Estimated by a model fitted to DFT

crystal; functional; remark; work of separation [J/m²]
CuAlSe2(103) with an AlP(110) overlayer; ML-estimated r2SCAN+rVV10; -; 0.9
P63/mmc ZrNi3(10-11) on P4/mmm CoPt(101); ML-estimated r2SCAN+rVV10; -; 4.1
Pd(111) on MoSi2(110) (molybdenum disilicide structure); ML-estimated r2SCAN+rVV10; this method has passed no lab check, and failed one on pairs that react; 4.2
Ti5Si3(10−10)–La(001) interface; ML-estimated r2SCAN+rVV10; this method has passed no lab check, and failed one on pairs that react; 2.4
Nb4N5(100) with a ThRh3(100) overlayer; ML-estimated r2SCAN+rVV10; -; 3.3
Fm-3m AcH2(110) on Cmc21 BaZnF4(010); ML-estimated r2SCAN+rVV10; this method failed a lab check: work of separation; 1.2
Pd(111) with a NiB(111) overlayer; ML-estimated r2SCAN+rVV10; -; 4.1
Mg2PN3(100) with a SnNb2O6(100) overlayer; ML-estimated r2SCAN+rVV10; -; 1
CaGeN2(110) with a Ca2Si(001) overlayer; ML-estimated r2SCAN+rVV10; -; 1.4
NbP(001) with a Pd(100) overlayer; ML-estimated r2SCAN+rVV10; -; 4.7
In4Te3(010) with a SrS(100) overlayer; ML-estimated r2SCAN+rVV10; -; 0.3
P42/nmc HfO2(100) on R-3m Cs2O(0001); ML-estimated r2SCAN+rVV10; -; 0.4
CuZn(110) on SrO(001) (rock salt structure); ML-estimated r2SCAN+rVV10; this method failed a lab check: a work of adhesion's change between two substrates; 0.9
ScB12(100) with a ZrMo2(100) overlayer; ML-estimated r2SCAN+rVV10; -; 5.9
Sc2S3(001) with a CrB4(101) overlayer; ML-estimated r2SCAN+rVV10; this method failed a lab check: work of separation; 1.3
AlSb(110) with a GeS(001) overlayer; ML-estimated r2SCAN+rVV10; -; 0.4
I41/a BaAu2O4(112) on Fm-3m LiBr(110); ML-estimated r2SCAN+rVV10; -; 1.1
AgGaTe2(110) with a TiPtSn(110) overlayer; ML-estimated r2SCAN+rVV10; -; 1.8
Co(0001) on TaC(110) (rock salt structure); ML-estimated r2SCAN+rVV10; this method has passed no lab check, and failed one on pairs that react; 4.5
BP(111)B with a Bi2Se3(0001) overlayer; ML-estimated r2SCAN+rVV10; -; 0.3
Im-3m W(100) on Pnma YF3(010); ML-estimated r2SCAN+rVV10; this method failed a lab check: work of separation; 0.9
LuVO4(110) with an Ag2SeO4(001) overlayer; ML-estimated r2SCAN+rVV10; -; 0.9
TiO2(110) [P4_2/mnm] with a ZnF2(110) overlayer; ML-estimated r2SCAN+rVV10; -; 0.4
Pd(001) on Ti-ended Ti3AlC2(0001) (312 MAX structure); ML-estimated r2SCAN+rVV10; this method has passed no lab check, and failed one on pairs that react; 5.8
OsAl2(001) with a BaGeF6(11-20) overlayer; ML-estimated r2SCAN+rVV10; -; 0.6
Nb3Te(100) with a Zr5Te4(100) overlayer; ML-estimated r2SCAN+rVV10; -; 1.4
YGa2(11-20) with a TiSi(210) overlayer; ML-estimated r2SCAN+rVV10; -; 2.2
TaB2(10-11) with a Ti6O(0001) overlayer; ML-estimated r2SCAN+rVV10; -; 4.3
Hf3AlN(001) with a Ti2O(0001) overlayer; ML-estimated r2SCAN+rVV10; -; 3.8
BaF2(110) with an Y5Ge3(10-10) overlayer; ML-estimated r2SCAN+rVV10; this method failed a lab check: work of separation; 1.1
Li-terminated LiAlO2(101)–Ag(111) interface; ML-estimated r2SCAN+rVV10; this method failed a lab check: a work of adhesion's change between two substrates; 0.5
Th3N4(0001) with a TaS3(10-1) overlayer; ML-estimated r2SCAN+rVV10; this method failed a lab check: work of separation; 0.6